Learned estimates of DFT results for known or invented materials.

Calculations on zirconium replacing yttrium in yttrium tungstate (space group Pbcn) with ML-HSE06 hybrid DFT (remark: further charges may be stable) yield a transition level above valence band (+1/0) of 5.03 eV.
Calculations on bilayer TaTe2Cl2 with ML-r²SCAN+rVV10 (remark: this method failed a lab check) yield a work of separation of 0.250 J/m².
Calculations on lithium replacing calcium in orthorhombic dicalcium germanide (under the most favorable growth conditions for the defect) with ML-r²SCAN with HSE06 band edges (remark: further charges may be stable) yield a formation energy with Fermi level in mid gap of 0.08 eV.
With ML-r2SCAN meta-GGA, we obtain for a (11-1)-oriented Sr8Ni5 surface (space group C2/m) a work function of 2.47 eV.
Calculations on Mg11V5O16 (space group R-3m) with ML-r²SCAN and HSE06 yield a static dielectric constant of 9.2.
With ML-r²SCAN+rVV10 with HSE06 band edges, we obtain for tin (100) on Zr-terminated calcium zirconate (010) an electron barrier of 2.00 eV.
With ML-r2SCAN meta-GGA, we obtain for amorphous Ge29Se61S10 (remark: a learned potential made the glass) a static dielectric constant of 7.41.
With ML-r2SCAN meta-GGA, we obtain for the amorphous SiO2/HfO2 interface modified by an oxide layer of 75 at.% La and 25 at.% Te on a cation basis (remark: a learned potential made the glass; this method failed a lab check; the HfO2 is largely crystalline) a threshold shift of -0.617 V.
With ML-r2SCAN meta-GGA, we obtain for MnCo3Ga2 (space group P4/mmm) a plasma frequency of 3.49 eV.
Calculations on SrB4O6F2 (space group P-1) with ML-r2SCAN meta-GGA yield a hole mass of 9.5 m_e.
Calculations on MgO/In2O3-doped SnO2 glass (9.8 mol% MgO and 8.7 mol% In2O3) with ML-r2SCAN meta-GGA (remark: a learned potential made the glass) yield a static dielectric constant of 14.6.
Calculations on RaSrZrSnO6 (space group F-43m) with ML-r2SCAN meta-GGA yield an electron effective mass of 0.39 electron masses.
With ML-r2SCAN meta-GGA, we obtain for a (311)-oriented Hg27S26As surface (space group F-43m) a surface energy of 0.30 J/m².
With ML-RPBE, we obtain for the (010) surface of InNbO4 (space group P2/c) an adsorption energy of CO by RPBE of -0.31 eV.
With ML-r²SCAN with HSE06 band edges, we obtain for the ScNi/diamond (111) metal-semiconductor junction (remark: this method failed a lab check) an electron barrier of 4.06 eV.
With ML-r2SCAN meta-GGA, we obtain for amorphous alumina with a crystalline Hf3NbN4 overlayer (remark: a learned potential made the glass) a unrelaxed work of separation of 0.99 J/m².
With ML-r²SCAN+rVV10 with HSE06 band edges, we obtain for Ga(010) on Si3N4(10−10) (β-silicon nitride structure) an electron barrier of 3.30 eV.
With an ML model of a dielectric-dependent hybrid + SOC, we obtain for the bismuth scandate/lead titanate heterojunction grown on BaTiO3(001) (remark: this method failed a lab check) a hole barrier from the first layer into the second of -0.25 eV.
With ML-r2SCAN meta-GGA, we obtain for VWCu4 (space group I-4m2) a bulk modulus of 191 GPa.
With ML-r²SCAN+rVV10 with HSE06 band edges, we obtain for niobium nitride (100)/single-layer palladium disulfide (remark: this method failed a lab check) an electron barrier of 0.80 eV.
Calculations on YSbO4 (space group I41/a) with ML-r2SCAN meta-GGA yield a formation energy of -2.57 eV per atom.
With ML-r2SCAN meta-GGA, we obtain for Sr3MnGa3BiO12 (space group R3) an electron effective mass of 4.0 electron masses.
Calculations on Zr6Sc7Mn3Ge10 (space group P4/mbm) with ML-r2SCAN meta-GGA yield an estimated band gap of 0.00 eV.
Calculations on monoclinic Nb2Se (001) on a rhombohedral alumina (01-12) substrate with ML-r²SCAN+rVV10 with HSE06 band edges (remark: this method failed a lab check) yield an electron barrier of 3.64 eV.